Estimated by a model fitted to DFT

| Crystal | Functional | Remark | Work of separation [J/m²] |
|---|---|---|---|
| Ir(111) on CdF2(110) (fluorite structure) | ML-estimated r2SCAN+rVV10 | this method failed a lab check: a work of adhesion's change between two substrates | 1.08 |